Crystal  Functional  Remark  Predicted Eg (Tauc) [eV]
amorphous Ta77Ga14La9 oxide  ML-r²SCAN with HSE06's shift  a learned potential made the glass; this method failed a lab check  4.77